Surrogate-model predictions

Calculations on Ga on Ca's site next to Hf on Ca's site in CaF2 in Fm-3m with ML-hybrid DFT (HSE06) (remark: shallow levels aren't counted) yield a trap level E_t − E_v (3+/1+) of 6.28 eV.
With ML-predicted hybrid DFT (HSE06), we obtain for a defect pair of F in an interstitial position and Ni incorporated on the Ga sublattice in zincblende gallium monoarsenide in F-43m (remark: shallow levels aren't counted) a trap level E_t − E_v (1-/2-) of 0.59 eV.
Calculations on a defect pair of substitutional S and substitutional B in diamond cubic elemental silicon with estimated hybrid DFT (HSE06) (remark: shallow levels aren't counted) yield a trap level E_t − E_v (1+/0) of 0.84 eV.
Calculations on Mo on Si's site next to N on O's site in HfSiO4 in I41/amd with surrogate hybrid DFT (HSE06) (remark: shallow levels aren't counted) yield a trap level E_t − E_v (1+/0) of 3.98 eV.
Calculations on a defect pair of N in an interstitial position and C incorporated on the S sublattice in 2H-moly disulfide in P6₃/mmc with ML-estimated hybrid DFT (HSE06) (remark: shallow levels aren't counted) yield a trap level E_t − E_v (1+/0) of 0.3 eV.
Calculations on a defect pair of Ti incorporated on the Hf sublattice and As incorporated on the O sublattice in m-hafnium(IV) oxide with ML-hybrid DFT (HSE06) (remark: shallow levels aren't counted) yield a trap level E_t − E_v (1-/2-) of 4.3 eV.
With surrogate hybrid DFT (HSE06), we obtain for a defect pair of Ti incorporated on the Zr sublattice and B incorporated on the Zr sublattice in ordered Hf₀.₅Zr₀.₅O₂ in Pc (alloy with ordered site occupancy) (remark: shallow levels aren't counted) a trap level E_t − E_v (0/1-) of 1.11 eV.
With ML-estimated hybrid DFT (HSE06), we obtain for a defect pair of Cr in an interstitial position and a W vacancy in 2H-tungsten(IV) selenide (remark: shallow levels aren't counted) a trap level E_t − E_v (1-/2-) of 1.35 eV.
With ML-predicted hybrid DFT (HSE06), we obtain for a defect pair of vanadium in an interstitial position and Li in an interstitial position in 3C-carborundum in F-43m (remark: shallow levels aren't counted) a trap level E_t − E_v (4+/3+) of 0.03 eV.
With ML-predicted hybrid DFT (HSE06), we obtain for a defect pair of a N vacancy and Ag incorporated on the Si sublattice in beta-trisilicon tetranitride in P6₃/m (remark: shallow levels aren't counted) a trap level E_t − E_v (2+/0) of 0.73 eV.
With ML-hybrid DFT (HSE06), we obtain for a defect pair of Be in an interstitial position and Sb incorporated on the Zn sublattice in B4 zinc monoxide (remark: shallow levels aren't counted) a trap level E_t − E_v (3+/2+) of 1.83 eV.
Calculations on a defect pair of substitutional Cu and substitutional B in germanium-I with ML-predicted hybrid DFT (HSE06) (remark: shallow levels aren't counted) yield a trap level E_t − E_v (1-/2-) of 0.16 eV.
With surrogate hybrid DFT (HSE06), we obtain for a defect pair of La incorporated on the Sn sublattice and In incorporated on the Sn sublattice in cassiterite (tin(IV) oxide) (remark: shallow levels aren't counted) a trap level E_t − E_v (1+/0) of 0.47 eV.
With surrogate hybrid DFT (HSE06), we obtain for a defect pair of Zn incorporated on the La sublattice and Hf incorporated on the La sublattice in hexagonal lanthanum sesquioxide in P-3m1 (remark: shallow levels aren't counted) a trap level E_t − E_v (2+/1+) of 0.71 eV.
Calculations on a defect pair of O in an interstitial position and Mo incorporated on the Al sublattice in wurtzite aluminium nitride in P6₃mc with estimated hybrid DFT (HSE06) (remark: shallow levels aren't counted) yield a trap level E_t − E_v (0/1-) of 3.2 eV.
With ML-hybrid DFT (HSE06), we obtain for a defect pair of substitutional Ti and substitutional Sn in diamond (carbon) (remark: shallow levels aren't counted) a trap level E_t − E_v (0/1-) of 4.06 eV.
Calculations on a defect pair of Y incorporated on the Sn sublattice and Mg incorporated on the Sn sublattice in alpha-tin(II) oxide with ML-predicted hybrid DFT (HSE06) (remark: shallow levels aren't counted) yield a trap level E_t − E_v (1+/1-) of 0.22 eV.
Calculations on a defect pair of Ta incorporated on the Ti sublattice and In incorporated on the Ti sublattice in rutile titanium(IV) oxide with ML-estimated hybrid DFT (HSE06) (remark: shallow levels aren't counted) yield a trap level E_t − E_v (1+/0) of 0.3 eV.
Calculations on a defect pair of Fe in an interstitial position and Sn incorporated on the Cu sublattice in cuprite red copper oxide with ML-estimated hybrid DFT (HSE06) (remark: shallow levels aren't counted) yield a trap level E_t − E_v (2+/1+) of 0.48 eV.
With ML-predicted hybrid DFT (HSE06), we obtain for a defect pair of Zr incorporated on the Ga sublattice and Li incorporated on the Ga sublattice in wurtzite gallium mononitride in P6₃mc (remark: shallow levels aren't counted) a trap level E_t − E_v (1+/0) of 0.13 eV.
Calculations on a defect pair of Sc incorporated on the Ga sublattice and As incorporated on the O sublattice in β-gallium sesquioxide with ML-hybrid DFT (HSE06) (remark: shallow levels aren't counted) yield a trap level E_t − E_v (1+/0) of 2.47 eV.
Calculations on a defect pair of Cu in an interstitial position and P incorporated on the Zr sublattice in m-zirconium(IV) oxide with ML-hybrid DFT (HSE06) (remark: shallow levels aren't counted) yield a trap level E_t − E_v (3+/2+) of 2.16 eV.
Calculations on a defect pair of K in an interstitial position and Ge incorporated on the Al sublattice in cubic aluminium arsenide with ML-estimated hybrid DFT (HSE06) (remark: shallow levels aren't counted) yield a trap level E_t − E_v (2+/0) of 1.88 eV.
With ML-estimated hybrid DFT (HSE06), we obtain for a defect pair of vanadium in an interstitial position and Si incorporated on the B sublattice in zincblende boron nitride (remark: shallow levels aren't counted) a trap level E_t − E_v (1+/0) of 3.93 eV.